Task: estimate the ML-HSE06 result for amorphous Si51Ta32Al17 oxynitride with 40% N (remark: a learned potential made the glass).
Answer: estimated gap with tail states 3.38 eV